- YScO3/NaSbO3, strained to SrTiO3 (001): an ML model of a dielectric-dependent hybrid + spin-orbit coupling (remark: this method failed a lab check) valence band offset ΔEv (positive if lower in the second layer) 0.8 eV
- YCu2ScO2Se2 in No. 99: ML-DFT-r2SCAN mh* 0.9 m_e
- AlP0.5As0.5/Ga0.1875In0.8125P, strained to InP (001): ML-HSE06 + spin-orbit coupling (remark: this method failed a lab check) valence band offset ΔEv (positive if lower in the second layer) -0.1 eV
- Y3Nb15ZnCoCu3 in No. 51: ML-DFT-r2SCAN shear modulus 42 GPa
- praseodymium strontium nitride Pr2SrN2 in No. 136: ML-r2SCAN, quasi-harmonic to first order average linear CTE at 300 K (r2SCAN) 8 ppm/°C
- cubic C(100)/SiC(110) [F-43m] heterointerface, coincidence cell 2: ML-r2SCAN+rVV10 with HSE06 band edges valence band offset ΔEv (positive if lower in the substrate) 0.7 eV
- CuAl on diamond(001): ML-r2SCAN with HSE06 band edges (remark: this method failed a lab check) electron injection barrier 4.6 eV
- interface between Ru(0001) and ZnAl2O4(001): ML-r2SCAN+rVV10 (remark: this method failed a lab check) work of separation W_sep 1.2 J/m2